Output of a DFT surrogate for known or invented materials:

formula & symmetry & system & method & remark & result \\
\hline
rhombohedral HgPt(BO$_3$)$_2$ & R$\bar{3}$ & (10$\bar{1}$1) slab & ML-DFT (r2SCAN) & - & surface formation energy 1.02 J m⁻² \\
cubic Ti$_2$IF$_4$ & Im$\bar{3}$m & - & ML-hybrid DFT (HSE06) & - & predicted bandgap energy 0.66 eV \\
tetragonal magnesium tin sulfide Mg$_2$SnS$_4$ & I$\bar{4}$2m & (001) slab & ML-DFT (r2SCAN) & - & OOH adsorption energy (r2SCAN) 4.07 eV \\
amorphous Sn72Hf28 oxide & - & - & ML-DFT (r2SCAN) & a learned potential made the glass & static relative permittivity 15.6 \\
trigonal niobium copper tin oxide NbCu$_3$SnO$_6$ & P$\bar{3}$m1 & - & ML-hybrid DFT (HSE06) & - & predicted bandgap energy 1.94 eV \\
orthorhombic tungsten scandium boride W$_2$ScB & Amm2 & (013) slab & ML-DFT (r2SCAN) & - & surface formation energy 2.65 J m⁻² \\
rhombohedral CuCo$_2$FeCr$_8$Se$_{16}$ & R3m & - & ML-hybrid DFT (HSE06) & - & predicted bandgap energy 0.47 eV \\
tetragonal ZrO$_2$(001) deposited on cubic SiGe(110), lattice match 2 & - & - & ML-r2SCAN+rVV10 with HSE06 band edges & - & valence band offset (ZrO$_2$ relative to SiGe) -4.52 eV \\
orthorhombic CaLaAgSeS$_2$ & Imm2 & migration of the Ca vacancy, ion charge: 1, path: the easiest & ML-HSE06 on a learned potential's paths & - & diffusion barrier 1.14 eV \\
ZnFeTcO4 & Imma & - & ML-r2SCAN+U and HSE06 & - & static relative permittivity 12.5 \\
monolayer InSe on Ru(10-10) & - & - & ML-r2SCAN+rVV10 with HSE06 band edges & this method failed a lab check & electron Schottky barrier 1.02 eV \\
Cu2Ga2Te3S & C2 & Dy on Cu's site & an ML model of the study of a defect (r2SCAN+rVV10, against HSE06's band edges) & further charges may be stable & defect formation energy at mid-gap under the most favorable growth conditions 3.24 eV \\
amorphous Nb39Al35Ti26 oxide & - & - & ML-r2SCAN+rVV10 & a learned potential made the glass & Young's modulus E 107 GPa \\
ScSbO4 & I41/a & interstitial O & ML-hybrid DFT (HSE06) & further charges may be stable & trap level E$_t$ − E$_v$ (0/+) 1.33 eV \\
Hf & P63/mmc & dilute Mo solute & ML-DFT (r2SCAN) & - & solution energy relative to the elemental solute 1.16 eV \\
tetragonal titanium ruthenium oxide Ti$_2$RuO & P4mm & neutral Ru monovacancy, Ru-rich chemical potentials & ML-DFT (r2SCAN) & - & formation energy E$_f$ 1.42 eV \\